Properties predicted by machine learning.

When a dilute Hf solute in Mn (P4132) is calculated with ML-r2SCAN, the E_sol relative to the pure solute element is 0.09 eV.
We ran ML-r2SCAN+rVV10 on La2InGa3 (Fmmm) and found that its bulk elastic modulus is 70 GPa.
We ran ML-PBEsol on a NaMo8In(0 0 1) slab (P4/nmm) and found that its WF is 2.73 eV.
We ran ML-HSE06+SOC on the In0.0625Al0.9375As0.4375P0.5625/Ga0.875Al0.125As heterojunction (substrate: In0.125Ga0.875As(001)) (remark: this method failed a lab check) and found that its valence band discontinuity ΔE_v (positive if higher in In0.0625Al0.9375As0.4375P0.5625) is -0.63 eV.
We ran ML-r2SCAN+rVV10 on Hg2Cd3SeS4 (I-4m2) and found that its bulk elastic modulus is 60 GPa.
We ran an ML model of a dielectric-dependent hybrid+SOC on the β-Ga1.5Al0.5O3/β-Al0.5In0.25Ga1.25O3 heterojunction (substrate: β-In0.5Sc1.5O3(010)) (remark: this method failed a lab check) and found that its valence band discontinuity ΔE_v (positive if higher in β-Al0.5Ga1.5O3) is -0.01 eV.
We ran ML-r2SCAN with HSE06 band edges on the PtTe–Si(110) interface, with interfacial Sb (remark: this method failed a lab check) and found that its Φ_Bn is 0.47 eV.
We ran ML-HSE06+SOC on InAs/In0.875Al0.125P on GaAs(110) (remark: this method failed a lab check) and found that its valence band discontinuity ΔE_v (positive if higher in InAs) is 0.76 eV.
We ran ML-rev-vdW-DF2 on a Bi3Pd12Se2S(0 1 1) slab (Pm) and found that its surface energy σ is 0.91 J/m^2.
When the Al0.125In0.875P/Ga0.375Al0.625Sb heterojunction (substrate: GaSb(110)) is calculated with ML-HSE06+SOC (remark: this method failed a lab check), the conduction band discontinuity ΔE_c (positive if higher in Al0.625Ga0.375Sb) is 1.01 eV.
When Sc2Mn3Sn3O12 (P-1) is calculated with ML-r2SCAN+U, the predicted band gap E_g is 1.77 eV.
When F and Te on each other's sites in Au20H20F6Te4PSe12 (P-1) (charge: 0) is calculated with ML-r2SCAN+rVV10, the formation energy of a close antisite pair is 1.77 eV.